These calculated values have been blurred a little, so none is exact.

What does approximate HSE06 give for the E_mig for 3D diffusion of Sn_i diffusion in AlAs (F-43m, zinc-blende, doubly positive)? 0.6 eV.
Approximate HSE06 | He_i diffusion in Al2O3 (R-3c, corundum, net charge 0) | E_mig for 3D diffusion | about 2.51 eV
For the E_mig for 3D diffusion of H_i diffusion in Ge (Fd-3m, diamond-cubic, singly negative), approximate HSE06 yields 0.47 eV.
Estimated E_mig for 3D diffusion for B_i diffusion in InP (F-43m, zinc-blende, singly positive) (approximate r2SCAN): 0.6 eV.
Our approximate HSE06 estimate of the E_mig for 3D diffusion for Zr_i diffusion in SiGe (F-43m, ordered zinc-blende, net charge 0, unpaired electrons: 2) is 2.60 eV.
Note that the approximate HSE06 E_mig for 3D diffusion for Mg_i diffusion in Sc2O3 (Ia-3, bixbyite, doubly positive) (remark: 1 of the search's elastic bands or relaxations gave no result, which could hide a lower path) is about 1.3 eV.
Note on Be migration by the interstitial mechanism in Si (Fd-3m, diamond-cubic, charge +2) (remark: The lowest form's or the saddle's largest moves, in the smaller cell and then in HSE06, add up to over 0.8 Å, so HSE06's value is less sure): E_mig for 3D diffusion with approximate r2SCAN is 0.0 eV.
